Surrogate-model predictions for real and hypothetical materials (not first-principles results).

Nb5Sb4 in I4/m by ML-DFT-r2SCAN -> Drude plasma frequency calculated with r2SCAN 2.68 eV
Cd1 Ge1 Na2 S1 Se3 in No. 156, V_Cd, defect formation energy minimized over growth conditions by ML-r2SCAN with HSE06 band edges (remark: further charges may be stable) -> defect formation energy E^f for a mid-gap Fermi level 1.30 eV
As6 H6 S5 in No. 14 by ML-r2SCAN+rVV10 -> effective mass of holes 2.60 m₀
Ba0.5Sr0.5Hf0.5Sn0.5O3/SrZrO3 on PbHf0.25Sn0.75O3(001) by an ML model of a dielectric-dependent hybrid+SOC (remark: this method failed a lab check) -> valence band offset Ev(Ba0.5Sr0.5Hf0.5Sn0.5O3) − Ev(SrZrO3) -0.10 eV
Na1 Nb1 O5 Ra1 Sr1 in No. 44, absolute temperature 300 K by ML-DFT-r2SCAN -> phonon thermal conductivity of the isotopically pure crystal 2.07 W/(m K)
Al1 Ga7 O48 Tb24 in No. 8 by ML-DFT-r2SCAN -> elastic shear modulus 64 GPa
crystalline LuTa/a-ZrO2 stack by ML-DFT-r2SCAN (remark: a learned potential made the glass) -> unrelaxed work of separation 4.66 J m-2
Zr12B18N70 glass by ML-DFT-r2SCAN (remark: a learned potential made the glass) -> formation energy -0.99 eV atom⁻¹